Ba5Pt2Au (space group Cmcm), (110) surface
functional: ML-r2SCAN meta-GGA
ΔE_H* (r2SCAN): -0.51 eV

Hf4GeAs7 (space group Pm), (10-1) surface
functional: an ML model of the study of adsorption in HSE06+D4 (starting from r2SCAN's structures)
ΔE_H* (HSE06+D4): -0.36 eV